{"formula": "monoclinic Ir5Pd2P4", "sg": "Cm", "xc": "ML-r2SCAN", "width of the hyperbolic region [eV]": 0.000}
{"formula": "monoclinic Ba2NiRh", "sg": "Cm", "xc": "ML-r2SCAN", "width of the hyperbolic region [eV]": 0.000}